Approximate values from a learned model for materials that may not exist (not calculations).

formula; symmetry; functional; result
tetragonal Fe₅Cu₄; I4/mmm, tetragonal; ML-r2SCAN meta-GGA; plasma energy ħω_p 6.28 eV
cubic Pd₂₀AlB₁₄; Fm3̄m, cubic; ML-r2SCAN meta-GGA; plasma energy ħω_p 2.82 eV
Y2Mn3Fe2Si4Sn3; R-3m; ML-r2SCAN meta-GGA; plasma energy ħω_p 2.15 eV
Ta4Pt5Zn; P4/mmm; ML-r2SCAN meta-GGA; plasma energy ħω_p 5.62 eV
hexagonal LaRh₆Ge₄; P6̄m2, hexagonal; ML-r2SCAN meta-GGA; plasma energy ħω_p 3.10 eV
Mg6IrPd5; I-42m; ML-r2SCAN meta-GGA; plasma energy ħω_p 5.25 eV
orthorhombic Lu₃Sn₂P₅Ir₃Os; Imm2, orthorhombic; ML-r2SCAN meta-GGA; plasma energy ħω_p 2.75 eV
CuAu2Al2; Pmmn; ML-r2SCAN meta-GGA; plasma energy ħω_p 6.75 eV
Ti2PNa; P321; ML-r²SCAN, from the Fermi surface; average plasma frequency ω_p 1.70 eV
Mg3Ag2Zn; P4/mmm; ML-r2SCAN meta-GGA; plasma energy ħω_p 7.80 eV
orthorhombic Pd₈CaSn₂; Immm, orthorhombic; ML-r2SCAN meta-GGA; plasma energy ħω_p 4.39 eV
SrRu2Al2B; P4/mmm; ML-r2SCAN meta-GGA; plasma energy ħω_p 3.68 eV
TiPdPt4; Cmmm; ML-r2SCAN meta-GGA; plasma energy ħω_p 4.63 eV
hexagonal LaBe₂Zn₃; P6/mmm, hexagonal; ML-r2SCAN meta-GGA; plasma energy ħω_p 4.81 eV
orthorhombic In₄Ni₃Pt₈S₁₀; Pmmn, orthorhombic; ML-r2SCAN meta-GGA; plasma energy ħω_p 1.34 eV
Fe5Sn; Cmmm; ML-r2SCAN meta-GGA; plasma energy ħω_p 5.47 eV
tetragonal La₅PtIn₄; P4/mmm, tetragonal; ML-r2SCAN meta-GGA; plasma energy ħω_p 3.20 eV
cubic La₃Rh₂Zn; Fm3̄m, cubic; ML-r2SCAN meta-GGA; plasma energy ħω_p 4.10 eV
Ni2TiGa; P63/mmc; ML-r2SCAN meta-GGA; plasma energy ħω_p 3.78 eV
orthorhombic Lu₃Ga₉Si₄Ir₂; Cmmm, orthorhombic; ML-r2SCAN meta-GGA; plasma energy ħω_p 3.55 eV
orthorhombic Mg₇Ta₃Zn₅W₂₄; C222, orthorhombic; ML-r2SCAN meta-GGA; plasma energy ħω_p 2.97 eV
monoclinic Rb₂U₂PuS₆; C2/m, monoclinic; ML-r²SCAN+rVV10; plasma energy ħω_p 0.42 eV
Mn4Zn11Cu33Ag4Pt12; P1; ML-r2SCAN meta-GGA; plasma energy ħω_p 3.91 eV
monoclinic La₃Au₄Ga₂; C2/m, monoclinic; ML-r2SCAN meta-GGA; plasma energy ħω_p 3.44 eV